These calculated values have been blurred a little, so none is exact

2H-molybdenum disulphide (P6₃/mmc), O_{S}–F_{S} center
functional: approximate hybrid DFT (HSE06)
complex binding energy (neutral pair from neutral constituents, positive means attraction): 0.99 eV

cuprite copper(I) oxide, Coᵢ migration, net charge 0, unpaired electrons: 3
functional: approximate DFT (r2SCAN)
remark: The search reached its limit of time before it had tried every likely hop, so a lower path is likelier than usual; Not every hop of the path was converged in the final supercell
E_mig for 3D diffusion: 1.04 eV

monoclinic HfO2 (P21/c), F on O's site next to a vacancy of Hf
functional: approximate hybrid DFT (HSE06)
remark: the host may rearrange around F_O–v_Hf(0); the host may rearrange around F_O–v_Hf(-1)
trap level Et − Ev (0/1-): 0.91 eV

zircon-type ZrSiO₄, Hᵢ–Y_{Zr} center
functional: approximate hybrid DFT (HSE06)
complex binding energy (neutral pair from neutral constituents, positive means attraction): 6.15 eV

GeO2 (P3121), Sn migration by the interstitial mechanism, α-quartz, charge +4
functional: approximate hybrid DFT (HSE06)
remark: r2SCAN's barrier changed by -0.35 eV from the smaller supercell to the larger, so it may not be converged in the cell's size
migration energy barrier along the [0 0 1] direction: 0.74 eV

HZO (Pc), V_{O}–N_{O} center, modeled as an ordered alloy
functional: approximate hybrid DFT (HSE06)
remark: a level of N_O–v_O may be missing
trap level Et − Ev (2-/3-): 5.49 eV

carbon (Fd3̄m), Hᵢ–V_{C} center
functional: approximate hybrid DFT (HSE06)
complex binding energy (neutral pair from neutral constituents, positive means attraction): 5.82 eV

Al2O3 (C2/m), Ta migration by the interstitial mechanism, θ-phase, charge +5
functional: approximate hybrid DFT (HSE06)
remark: r2SCAN's barrier changed by +0.77 eV from the smaller supercell to the larger, so it may not be converged in the cell's size; In r2SCAN a form with the displaced host atom further from the guest, or the host further rearranged, lies up to 0.3 eV below the lowest compact form; The r2SCAN search in 240 sites also met a path whose top is at only about 2.1 eV
migration energy barrier along the [0 1 0] direction: 2.69 eV